Estimates, from a fitted model

# ML-estimated C44 [GPa]; ML-estimated indentation hardness [HV]; ML-estimated atomic volume Ω [Å³ per atom]; ML-estimated highest zone-center phonon frequency [cm⁻¹]; ML-estimated formation enthalpy per atom [eV per atom]
Ba2 Er4 Nb2 O21 Ti4, 66 783 12.90 880 -3.48
Co1 Cr1 Ti1 (Fm-3m), 79 705 13.01 336 -0.21
Ti0.81V0.19, 46 254 16.82 276 0.00
RbCu5S3, 23 119 18.11 311 -0.49
Nb3.9Ge0.1, 23 160 17.99 226 -0.06
Sb6.42Te0.58Mo3 (Im-3m), 68 471 22.2 266 -0.12
Co9 Mo3 Sm1, 90 819 13.08 327 -0.07
Co2 Pt1, 100 204 12.58 245 -0.10